{"compound": "amorphous GaSiNH (atomic ratio Ga:Si:N:H = 51:16:15:18, 2.322 g/cm3)", "method": "ML-r2SCAN+rVV10", "remark": "a learned potential made the glass", "E [GPa]": 109}
{"compound": "amorphous Y81La19 oxide", "method": "ML-r2SCAN+rVV10", "remark": "a learned potential made the glass", "E [GPa]": 102}
{"compound": "amorphous Cr94Ca6 oxynitride with 66% N", "method": "ML-r2SCAN+rVV10", "remark": "a learned potential made the glass", "E [GPa]": 114}
{"compound": "amorphous La–Ti–O (26.4 at.% La, 11.3 at.% Ti and 62.3 at.% O)", "method": "ML-r2SCAN+rVV10", "remark": "a learned potential made the glass", "E [GPa]": 87}
{"compound": "amorphous Al–Sr–B–Ti–O (29.3 at.% Al, 5.7 at.% Sr, 3.7 at.% B, 2 at.% Ti and 59.3 at.% O)", "method": "ML-r2SCAN+rVV10", "remark": "a learned potential made the glass", "E [GPa]": 108}
{"compound": "amorphous Hf–Zr–Al–La–O (14.5 at.% Hf, 12.5 at.% Zr, 5.5 at.% Al, 2.1 at.% La and 65.4 at.% O)", "method": "ML-r2SCAN+rVV10", "remark": "a learned potential made the glass", "E [GPa]": 139}
{"compound": "amorphous Y–Si–Mg–O (16.4 at.% Y, 13.7 at.% Si, 9 at.% Mg and 60.9 at.% O)", "method": "ML-r2SCAN+rVV10", "remark": "a learned potential made the glass", "E [GPa]": 104}
{"compound": "amorphous ZrSrB (atomic ratio Zr:Sr:B = 56:12:32)", "method": "ML-DFT (r2SCAN)", "remark": "a learned potential made the glass; the modulus is about 15% above a fully relaxed glass's", "E [GPa]": 71}